{"formula": "Al2Nd2SrSiO8", "sg": "P2_1/c, #14", "case": "temperature: 300", "xc": "ML-DFT-r2SCAN", "mean κ_lat at 300 K with no phonon–isotope scattering (r2SCAN phonon BTE) [W/(m K)]": 2.4}
{"formula": "BiGeBO5", "sg": "P3_1, #144", "case": "at T = 300 K", "xc": "ML-DFT-r2SCAN", "phonon thermal conductivity of the isotopically pure crystal [W/(m K)]": 2.1}